Surrogate-model predictions

surrogate r2SCAN+rVV10 predicts that the P-6m2 NbN(10-11)/P6_3/mmc Ti2GaN(0001) interface has a work of separation of 3.96 J/m². surrogate r2SCAN+rVV10 predicts that the P4/mmm NbRu(111)/Pnma Ni3B(001) interface has a work of separation of 5.07 J/m². surrogate r2SCAN+rVV10 gives the Fm-3m PbF2(111)/R-3 SbI3(0001) interface a work of separation of 0.29 J/m². surrogate r2SCAN+rVV10 gives the F-43m NiMnSb(111)/Pm-3n Mo3Si(111) interface a work of separation of 4.45 J/m². surrogate r2SCAN+rVV10 gives the Pnma SrZnO2(001)/I4_1/amd ZrSiO4(100) interface a work of separation of 2.31 J/m². surrogate r2SCAN+rVV10 predicts that the Fd-3m Si(100)/Ima2 Ba2In2O5(100) interface has a work of separation of 2.73 J/m². surrogate r2SCAN+rVV10 predicts that the Cmcm NiB(010)/Pm-3m BaSnO3(100) interface (remark: this method failed a lab check: work of separation) has a work of separation of 1.95 J/m². surrogate r2SCAN+rVV10 gives P-3m1 Ge2Sb2Te5(0001) on P63/mmc MoTe2(0001) a work of separation of 0.26 J/m². surrogate r2SCAN+rVV10 predicts that the Fd-3m ZnAl2O4(110)/Fd-3m ZnCr2O4(110) interface has a work of separation of 4.42 J/m². surrogate r2SCAN+rVV10 gives the Pbcn FeAl3Si2(001)/Pmna PdP2O6(010) interface (remark: this method failed a lab check: work of separation) a work of separation of 1.53 J/m². surrogate r2SCAN+rVV10 predicts that P-6m2 GaSe(0001) on R-3m Sb2Te3(0001) has a work of separation of 0.22 J/m². surrogate r2SCAN+rVV10 predicts that the Fm-3m NbN(100)/P6_3/mmc BaAgP(10-10) interface (remark: this method failed a lab check: work of separation) has a work of separation of 0.85 J/m². surrogate r2SCAN+rVV10 predicts that the I4/mmm Hf3Te2(001)/Pbca ZnAs(100) interface (remark: this method failed a lab check: work of separation) has a work of separation of 0.38 J/m². surrogate r2SCAN+rVV10 gives Fm-3m Ir(110) on Pm-3m Ni3Si(110) a work of separation of 5.62 J/m². surrogate r2SCAN+rVV10 gives the I4/mcm Pt3Ge(101)/R-3m Bi(01-12) interface a work of separation of 1.76 J/m². surrogate r2SCAN+rVV10 gives the Im-3m Nb(100)/P2_13 RuSi(110) interface (remark: this method failed a lab check: work of separation) a work of separation of 4.77 J/m². surrogate r2SCAN+rVV10 gives the Cmc2_1 Bi2GeO5(100)/P4/nmm SmSF(001) interface a work of separation of 1.04 J/m². surrogate r2SCAN+rVV10 gives the I4/mmm Pt2Si(112)/Cmcm NiB(010) interface a work of separation of 2.71 J/m². surrogate r2SCAN+rVV10 predicts that the Pm-3m Pd3Sn(111)/F-43m ZnSe(110) interface (remark: this method failed a lab check: work of separation) has a work of separation of 0.97 J/m². surrogate r2SCAN+rVV10 gives the I4/mcm Fe2B(211)/P6_3/mmc Ti(10-10) interface a work of separation of 5.18 J/m². surrogate r2SCAN+rVV10 gives P63/mmc RhTe(10-10) on P63mc MoN(11-20) a work of separation of 1.56 J/m². surrogate r2SCAN+rVV10 predicts that the Pm-3m ThTe(111)/P-3m1 CaO2H2(0001) interface (remark: this method failed a lab check: work of separation) has a work of separation of 0.84 J/m². surrogate r2SCAN+rVV10 predicts that the F-43m ScAuSn(110)/P2_1/m PbTi3O7(100) interface has a work of separation of 0.96 J/m². surrogate r2SCAN+rVV10 predicts that the Pm-3n Mo3Ge(100)/I4_1md NbAs(001) interface has a work of separation of 5.15 J/m².